{"formula": "MgTa4O11", "sg": "P6322", "case": "Mg and Ta on each other's sites, charge: 0", "xc": "ML-r2SCAN meta-GGA", "formation energy of a close antisite pair [eV]": 1.38}
{"formula": "Ta3Ga2", "sg": "#127", "case": "gallium–tantalum anti-site defect pair, charge: 0", "xc": "ML-r2SCAN meta-GGA", "formation energy of a close antisite pair [eV]": 4.26}
{"formula": "Nd4Zr3O12", "sg": "#2", "case": "neodymium–zirconium anti-site defect pair, charge: 0", "xc": "ML-r2SCAN meta-GGA", "formation energy of a close antisite pair [eV]": 0.87}
{"formula": "LiCaGaN2", "sg": "#14", "case": "calcium–lithium anti-site defect pair, charge: 0", "xc": "ML-r2SCAN meta-GGA", "formation energy of a close antisite pair [eV]": 2.13}